Estimates, from a fitted model

compound | ML-estimated coefficient of thermal conductivity [W/(cm K)]
CrAs2 | 0.064
As2BeSi | 0.63
Ge0.9Sn0.1O2 | 0.180
Nd5O12Yb3 (space group Ia-3d) | 0.0332
Gd3NbO7 | 0.0099
PbFI0.98Cl0.02 (space group P4/nmm) | 0.0066
AlIn2V | 0.0485
Gd2Hf2Be2O9 | 0.0362
F6Se | 0.0147
Ge2K | 0.073
In5As2.82P0.18Se3 | 0.0230
CuLiS6 | 0.0214
AgCd2GaTe4 | 0.0137
Te0.9S0.1F4 (space group P212121) | 0.0084
AlGaInSb3 | 0.0439
CuCl2O6 | 0.0192
Mo0.2Ru0.8 | 0.388
Ca1.008Mg0.984Fe0.0015In0.0035Mn0.003C2O6 (space group R-3) | 0.058
Al0.6B0.4N | 0.252
CdPbN | 0.100
Bi2IInS4 | 0.0061
FeGePSe5 | 0.0263
Al6Mg4S16Zn3 | 0.0228
CaCo4Sb12 | 0.0320
Na2Ni3O13S3 | 0.0399
Co3Pb2S2 | 0.0147
Ca0.9925Sc0.0075Se | 0.089
GaO | 0.201
As23LaNa3Re9 | 0.0312
Co0.94Rh0.06NiSi | 0.090
CNa3O7PrSe | 0.0107
Mg1.8Nd0.2Si | 0.0309